Estimates, from a fitted model

Columns: ML-estimated energy gap [electron volts]; ML-estimated highest zone-center phonon frequency [cm^-1]
Eu3Tl2Zr2Se8 is 1.19 212
Mg2MoSeO7 is 4.56 998
C0.98MgO2.5Ge0.5 (Pnma) is 4.98 1455
CsPbBr0.11Cl2.89 is 2.97 178
Na2SbInSe4 is 1.73 212
Cu0.05Li0.95GaO2 is 3.51 743
Ge0.8Sn0.2Se is 1.01 220
Bi3Se2ClO11 is 3.59 927